crystal	space group	theory	ideal PCE at 0.5 μm absorber thickness (direct transitions only) [%]
Na2TlCrBr4	Fdd2	ML-r2SCAN+rVV10 shifted to the HSE06 gap	4
C6H12HgN6O10	No. 2	ML-r2SCAN+rVV10 shifted to the HSE06 gap	0
Nb2Ni3Ge3Mo5O26	No. 25	ML-r2SCAN+U shifted to the HSE06 gap	16
C28H26N4NiTe4	No. 2	ML-r2SCAN+rVV10 shifted to the HSE06 gap	6
GaGe3N5	No. 176	ML-r2SCAN shifted to the HSE06 gap	2
Bi2DyLaO5F2	No. 61	ML-r2SCAN shifted to the HSE06 gap	0
MoAg2Ba2Br6F	No. 2	ML-r2SCAN+U+rVV10 shifted to the HSE06 gap	3
Cr2V2XeBr12F4	No. 2	ML-r2SCAN+U+rVV10 shifted to the HSE06 gap	22
BaAtBr	No. 156	ML-r2SCAN shifted to the HSE06 gap+SOC	1
Ag2CeRb2Se7	No. 6	ML-r2SCAN+rVV10 shifted to the HSE06 gap	25
CrKAs2O5S2	No. 5	ML-r2SCAN shifted to the HSE06 gap	1
C28H18N4O4Cu4	P-1	ML-r2SCAN+rVV10 shifted to the HSE06 gap	13